Predictions of a model fitted to DFT for possibly hypothetical materials (not calculations).

[ML-r2SCAN+U] PuMoO4 (Cmmm), (061) face: γ_surf = 1.1 J m-2
[ML-r2SCAN meta-GGA] BaMgO2 (P3_121): average linear thermal expansion coefficient at 300 K = 9 ppm/°C
[ML-r2SCAN+rVV10] ZnGaAlS2Se2 (C2): electron band mass = 0.26 m_e
[ML-r2SCAN+rVV10 with HSE06 band edges] Ta2Se3(10-1) on top of cubic CdS(100) (remark: this method failed a lab check): electron injection barrier = 0.6 eV
[ML-r2SCAN meta-GGA] LaZnGa6CuRh5 (P2_1/m): estimated electronic band gap = 0.0 eV
[an ML model of the study of adsorption in HSE06+D4 (starting from r2SCAN's structures)] Hf2N2Po (P63/mmc), (0001) surface: H adsorption energy (HSE06+D4) = -0.7 eV
[ML-r2SCAN meta-GGA] LaBeSi2 (P-3m1), (10-11) surface: electron work function = 3.4 eV
[ML-r2SCAN+rVV10] amorphous Ge20Se31K49 (remark: a learned potential made the glass): Young's modulus (Y) = 21 GPa
[ML-r2SCAN with HSE06 band edges] Co3GaO6 (Ia-3), N_{O} (remark: further charges may be stable): (+1/0) donor level above the valence band = 1.0 eV
[ML-r2SCAN meta-GGA] SrY4Ge5 (Cmcm), (010) face: γ_surf = 0.4 J m-2
[ML-r2SCAN+rVV10 with HSE06 band edges] interface between Au(001) and TiO2-terminated BaTiO3(001) (cubic perovskite structure): electron injection barrier = 0.4 eV
[ML-r2SCAN meta-GGA] Eu2Pd6Al3 (I4_1md): bulk modulus K = 101 GPa